Estimates for ideal, clean interfaces

V3Sn(110)/Pt3Te4(0001) junction by ML-predicted r2SCAN+rVV10 → work of separation (WoS) 2.97 J/m2
monoclinic MoO2(10-1)/La10Si8O3(10-10) junction by ML-predicted r2SCAN+rVV10 → work of separation (WoS) 2.14 J/m2
P-3m1 Ti2O(0001) on Cmcm Pd3Te2(110) by ML-predicted r2SCAN+rVV10 → work of separation (WoS) 4.16 J/m2
Pbcn Mo2C(010) on Immm Na2PtO2(001) by ML-predicted r2SCAN+rVV10 (remark: this method failed a lab check: work of separation) → work of separation (WoS) 1.57 J/m2
Al(111)/cubic C(100) junction by ML-predicted r2SCAN+rVV10 (remark: this method failed a lab check: work of separation) → work of separation (WoS) 3.22 J/m2
PbTi3O7(001)/NaYS2(0001) junction by ML-predicted r2SCAN+rVV10 → work of separation (WoS) 0.9 J/m2
Ir(001) in contact with B-terminated VB2(0001) by ML-predicted r2SCAN+rVV10 (remark: this method has passed no lab check, and failed one on pairs that react) → interfacial cleavage energy 5.23 J/m2
Tm(0001)/ErSb(100) junction by ML-predicted r2SCAN+rVV10 → work of separation (WoS) 2.07 J/m2
LuRh2(110)/HoHg(110) junction by ML-predicted r2SCAN+rVV10 → work of separation (WoS) 3.32 J/m2
V6Si5(011)/Nb(110) junction by ML-predicted r2SCAN+rVV10 → work of separation (WoS) 4.05 J/m2
I-42d CuInS2(103) on C2/m Ca3V2O8(11-2) by ML-predicted r2SCAN+rVV10 → work of separation (WoS) 1.16 J/m2
MoSe2(0001)/SrAgP(0001) junction by ML-predicted r2SCAN+rVV10 → work of separation (WoS) 0.71 J/m2